# Values estimated by a neural network (not calculations)

Task: estimate the ML-r2SCAN+rVV10 result for (BF3)(PF3) [P213].
Answer: CBM effective mass 3 m0